## BaPr2CoS5 [I4/mcm]
ML-DFT (r2SCAN) results
E_f: -2.0 eV per atom

## rhombohedral TlMn2(SbO4)2 [#148]
ML-r2SCAN+U, with HSE06's ε∞ results
ε_s: 13